Estimates for ideal, clean interfaces

Compound; Method; Remark; Work of separation [J/m²]
NbSe2 (0001) covered by Zr5Te4 (100); ML-estimated r²SCAN+rVV10; -; 0.47
InSe (0001) (P6_3/mmc) covered by HfW2 (111); ML-estimated r²SCAN+rVV10; this method failed a lab check: work of separation; 2.32
I4/mmm In(101) on P-3m1 BaMg2As2(0001); ML-estimated r²SCAN+rVV10; this method failed a lab check: work of separation; 0.78
AgAuF4 (100) covered by Pd3Sn (100); ML-estimated r²SCAN+rVV10; this method failed a lab check: work of separation; 1.18
V-terminated V2AlC (0001) (211 MAX type)/RuAl (110) interface; ML-estimated r²SCAN+rVV10; this method has passed no lab check, and failed one on pairs that react; 5.22
MgI2 (0001) covered by Bi2GeTe4 (0001); ML-estimated r²SCAN+rVV10; -; 0.23
Ta2N (0001) covered by Cr3C (010); ML-estimated r²SCAN+rVV10; -; 6.5
P6/mmm VB2(10-12) on Pbam PbZrO3(001); ML-estimated r²SCAN+rVV10; this method failed a lab check: work of separation; 2.65